Machine-learning estimates, not calculations

With surrogate r2SCAN+rVV10, we obtain for Ni2In3 (0001) grown on NbRh3 (100) an interface separation energy of 3.15 J/m². Calculations on an Au (111) coating on baddeleyite-type ZrO2 (−111) with surrogate r2SCAN+rVV10 (remark: this method failed a lab check: a work of adhesion's change between two substrates) yield a work of interfacial separation per unit area of 0.77 J/m². With surrogate r2SCAN+rVV10, we obtain for LaBi (100) grown on MoP (10-11) an interface separation energy of 1.86 J/m². With surrogate r2SCAN+rVV10, we obtain for WSi2 (110) grown on Al (100) an interface separation energy of 2.87 J/m². Calculations on In (101) grown on Co2MnSi (110) with surrogate r2SCAN+rVV10 yield an interface separation energy of 2.16 J/m². Calculations on K (110) grown on zinc-blende BN (100) with surrogate r2SCAN+rVV10 (remark: this method failed a lab check: work of separation) yield an interface separation energy of 1.88 J/m². With surrogate r2SCAN+rVV10, we obtain for ilmenite-type CaSnO3 (10-14) grown on Bi2Al4O9 (100) an interface separation energy of 0.5 J/m². With surrogate r2SCAN+rVV10, we obtain for Mo (110) grown on NaI (100) (remark: this method failed a lab check: work of separation) an interface separation energy of 0.65 J/m². Calculations on Bi4Se3 (0001) grown on Gd2BiO2 (101) with surrogate r2SCAN+rVV10 yield an interface separation energy of 0.56 J/m². With surrogate r2SCAN+rVV10, we obtain for V(110) on Pd2Si(11−21) (Fe2P structure) (remark: this method has passed no lab check, and failed one on pairs that react) a work of interfacial separation per unit area of 4.27 J/m². With surrogate r2SCAN+rVV10, we obtain for Pd3Te2 (010) grown on ScS (100) an interface separation energy of 1.39 J/m². With surrogate r2SCAN+rVV10, we obtain for K(110) on CaZrO3(001) (orthorhombic perovskite structure) (remark: this method failed a lab check: a work of adhesion's change between two substrates) a work of interfacial separation per unit area of 0.47 J/m². Calculations on Fm-3m Pb(110) on Fd-3m ZnFe2O4(110) with surrogate r2SCAN+rVV10 (remark: this method failed a lab check: work of separation) yield an interface separation energy of 1.16 J/m². Calculations on CuGaO2 (01-12) grown on CrN (100) with surrogate r2SCAN+rVV10 yield an interface separation energy of 2.35 J/m². Calculations on I4/mmm Ba3In2O6(001) on R-3m KLaS2(10-14) with surrogate r2SCAN+rVV10 yield an interface separation energy of 1.33 J/m². With surrogate r2SCAN+rVV10, we obtain for Pm-3n Nb3Sn(100) on Fm-3m MnS(100) (remark: this method failed a lab check: work of separation) an interface separation energy of 1.97 J/m². With surrogate r2SCAN+rVV10, we obtain for Pm-3m FeCo(110) on I41/amd Mo2N(001) an interface separation energy of 3.57 J/m². Calculations on a Sb (0001) coating on NiGe (111) with surrogate r2SCAN+rVV10 (remark: this method has passed no lab check, and failed one on pairs that react) yield a work of interfacial separation per unit area of 0.85 J/m². With surrogate r2SCAN+rVV10, we obtain for P42/mnm TiO2(100) on P4/nmm NdOCl(001) an interface separation energy of 0.38 J/m². With surrogate r2SCAN+rVV10, we obtain for I4/mcm Hf2Ge(101) on P63mc KSnAs(10-10) (remark: this method failed a lab check: work of separation) an interface separation energy of 1.29 J/m². Calculations on AgCl (100) grown on IrAs3 (100) with surrogate r2SCAN+rVV10 yield an interface separation energy of 0.73 J/m². Calculations on Co2Si (100) grown on CaMoO4 (112) with surrogate r2SCAN+rVV10 (remark: this method failed a lab check: work of separation) yield an interface separation energy of 1.48 J/m². Calculations on Ni2Si (101) grown on LaVO4 (010) with surrogate r2SCAN+rVV10 (remark: this method failed a lab check: work of separation) yield an interface separation energy of 1.01 J/m². With surrogate r2SCAN+rVV10, we obtain for NaHoS2 (10-14) grown on Ca3Ti2O7 (100) an interface separation energy of 1.3 J/m². Calculations on Ir (100) grown on SrS (100) with surrogate r2SCAN+rVV10 (remark: this method failed a lab check: work of separation) yield an interface separation energy of 1.56 J/m². Calculations on Fm-3m Ir2P(110) on F-43m ScNiBi(110) with surrogate r2SCAN+rVV10 (remark: this method failed a lab check: work of separation) yield an interface separation energy of 2.74 J/m². With surrogate r2SCAN+rVV10, we obtain for PbCl2 (100) grown on SrMg2Sb2 (10-11) an interface separation energy of 0.51 J/m². Calculations on FePt (100) grown on Ti2InN (10-10) with surrogate r2SCAN+rVV10 yield an interface separation energy of 2.88 J/m². Calculations on Ni (100) grown on NbSe3 (001) with surrogate r2SCAN+rVV10 yield an interface separation energy of 2.35 J/m². Calculations on TiSe2 (0001) grown on t-HfO2 (001) with surrogate r2SCAN+rVV10 (remark: this method failed a lab check: work of separation) yield an interface separation energy of 0.32 J/m². With surrogate r2SCAN+rVV10, we obtain for CaPdF6 (01-12) grown on CdCl2 (0001) an interface separation energy of 0.13 J/m². Calculations on Ru (0001) grown on HfS2 (0001) with surrogate r2SCAN+rVV10 (remark: this method failed a lab check: work of separation) yield an interface separation energy of 1.51 J/m².